Rough figures, taken from calculations and perturbed at random.

The predicted ΔSBH for electrons for B_Si in the film at the a-Hf$_{0.50}$Si$_{0.50}$/Si interface (sample 3, site 1, neighbors: 3 Hf, 2 Si), using approximate HSE06+SOC, is about 0.0 eV.
Q: What is the approximate DFT (r2SCAN) highest solute-jump saddle-point energy E$_{sp}$ for diffusion of Hf-site Si via Hf vacancies in hafnia (#14, monoclinic, -4 charge state)? A: about 4.40 eV.
We consider an interstitial H atom next to a B vacancy in cubic boron nitride, for which the approximate hybrid DFT (HSE06) association energy (energy released on pairing) for neutral defects is about 8.04 eV.
[approximate DFT (r2SCAN)] The 3D migration barrier for N migration by the interstitial mechanism in ZnO (P63mc, wurtzite, charge +1, unpaired electrons: 2) is 2.6 eV.
The solute energy within AlAs referenced to that within GaAs for AlAs on (001) GaAs with O substitution for As at the interface (areal density 1.56 × 10¹⁴ cm⁻²) (remark: a nearly equal site gives another shift), according to approximate DFT (r2SCAN), is -0.95 eV.
For diffusion of Mo-site Mn via Mo vacancies in molybdenum, we find the approximate DFT (r2SCAN) solute-vacancy binding energy (positive = attractive) to be 0.04 eV.
What does approximate hybrid DFT (HSE06) give for the energy of an interstitial at the interface relative to the main interface site of the Si/Si$_{0.75}$Ge$_{0.25}$(001) heterojunction with Li incorporated interstitially at the interface (areal density 1.66 × 10¹⁴ cm⁻²) (remark: the alloy is an ordered stand-in)? about 0.0 eV.
For monolayer SnS$_2$ stacked on monolayer WSe$_2$, approximate r2SCAN+rVV10 with HSE06 band edges gives the conduction-band edge of SnS$_2$ above that of WSe$_2$ as -1.4 eV.
When substitutional Sc on the Si site next to substitutional P on the C site in 4H-silicon carbide is treated with approximate hybrid DFT (HSE06), the association energy (energy released on pairing) for neutral defects is 3.24 eV.
The approximate DFT (r2SCAN) vacancy formation energy (VFE) for diffusion of Au-site W via Au vacancies in gold is about 0.45 eV.
For a Σ11(332) grain boundary in W with B at interstitial site 2, O at interstitial site 3 and Si at the most open substitutional site, the E$_{seg}$ per defect expected from approximate DFT (r2SCAN) is -2.36 eV.
